ML estimates for materials that may not exist (not first-principles results):

compound; symmetry; method; result
Cu4MgZn5; P4/mmm; ML-r2SCAN meta-GGA; plasma energy ħω_p 8.38 eV
Y-Mg-Au compound YMg₂Au₃; P3̄m1; ML-r2SCAN meta-GGA; formation energy -0.71 eV per atom